Approximate values from a learned model (not calculations):

amorphous Ge53Sb16Te31 by ML-r²SCAN+rVV10 (remark: a learned potential made the glass) -> mass density 5.57 g/cm³
Ag2Sn2Te6O17 (P21) by ML-G0W0 with spin-orbit coupling -> estimated electronic band gap 4.28 eV